Task: estimate the ML-r²SCAN result for Cs7Rb7Au10O4 (space group R3c) (remark: without LO-TO splitting).
Answer: highest Γ-point phonon frequency 481 cm-1

Q: What does ML-r²SCAN give for BaCuMgF6 (space group P-31c) (remark: without LO-TO splitting)?
A: The highest Γ-point phonon frequency is 517 cm-1.

Task: estimate the ML-r2SCANh result for TiSnO4 (space group P2/c) (remark: without LO-TO splitting).
Answer: highest Γ-point phonon frequency 794 cm-1

Q: What does ML-r²SCAN give for Al4As2O9 (space group Pbam) (remark: without LO-TO splitting)?
A: The highest Γ-point phonon frequency is 988 cm-1.

Q: What does ML-r²SCAN give for MgGa2N2 (space group P3m1) (remark: without LO-TO splitting)?
A: The highest Γ-point phonon frequency is 621 cm-1.

Task: estimate the ML-r2SCAN+rVV10 result for CuCoCrF6 (space group P-31c) (remark: without LO-TO splitting).
Answer: highest Γ-point phonon frequency 540 cm-1

Task: estimate the ML-r2SCAN+rVV10 result for Ag2ZnSiSe4 (space group I-42m) (remark: without LO-TO splitting).
Answer: highest Γ-point phonon frequency 416 cm-1

Task: estimate the ML-r²SCAN result for Na4Ag2Ge3W3O18 (space group R3) (remark: without LO-TO splitting).
Answer: highest Γ-point phonon frequency 950 cm-1

Task: estimate the ML-r2SCAN+U result for LuNb2O6 (space group P-1) (remark: without LO-TO splitting).
Answer: highest Γ-point phonon frequency 810 cm-1

Task: estimate the ML-r²SCAN result for ZnAsF5 (space group C2/c) (remark: without LO-TO splitting).
Answer: highest Γ-point phonon frequency 622 cm-1

Q: What does ML-r²SCAN give for Be2GeO4 (space group P2_1/c) (remark: without LO-TO splitting)?
A: The highest Γ-point phonon frequency is 992 cm-1.

Task: estimate the ML-r²SCAN result for Hf8Si (space group I4/mmm) (remark: without LO-TO splitting).
Answer: highest Γ-point phonon frequency 200 cm-1

Q: What does ML-r²SCAN give for TmZnI3O7 (space group P4/nmm) (remark: without LO-TO splitting)?
A: The highest Γ-point phonon frequency is 757 cm-1.

Q: What does ML-r²SCAN give for Y3Ti9Mo3Rh (space group R-3m) (remark: without LO-TO splitting)?
A: The highest Γ-point phonon frequency is 298 cm-1.

Q: What does ML-r2SCAN+U give for K2GaO4 (space group Pnma) (remark: without LO-TO splitting)?
A: The highest Γ-point phonon frequency is 962 cm-1.

Task: estimate the ML-r2SCAN+rVV10 result for Bi2AsRhS5 (space group Pm) (remark: without LO-TO splitting).
Answer: highest Γ-point phonon frequency 370 cm-1

Q: What does ML-r2SCAN+rVV10 give for In2GaAs3 (space group Cmc2_1) (remark: without LO-TO splitting)?
A: The highest Γ-point phonon frequency is 253 cm-1.

Task: estimate the ML-r2SCAN+U+rVV10 result for Ba2Sr6Ta3MoW4O24 (space group R3) (remark: without LO-TO splitting).
Answer: highest Γ-point phonon frequency 824 cm-1

Task: estimate the ML-r2SCAN+U+rVV10 result for Sn(SeF3)2(SeF6)2 (space group P2_1/c) (remark: without LO-TO splitting).
Answer: highest Γ-point phonon frequency 726 cm-1

Q: What does ML-r²SCAN give for Tl7V2Fe21Os6C8 (space group I4mm) (remark: without LO-TO splitting)?
A: The highest Γ-point phonon frequency is 802 cm-1.

Q: What does ML-r2SCAN+rVV10 give for Rb4Hf2Te7W3Se5 (space group C2) (remark: without LO-TO splitting)?
A: The highest Γ-point phonon frequency is 272 cm-1.

Task: estimate the ML-r²SCAN result for BiPO4 (space group P2_13) (remark: without LO-TO splitting).
Answer: highest Γ-point phonon frequency 1113 cm-1

Task: estimate the ML-r²SCAN result for SrAg2Hg2O4 (space group P4/nbm) (remark: without LO-TO splitting).
Answer: highest Γ-point phonon frequency 606 cm-1

Task: estimate the ML-r2SCAN+rVV10 result for C15H12N4S (space group P-1) (remark: without LO-TO splitting).
Answer: highest Γ-point phonon frequency 3227 cm-1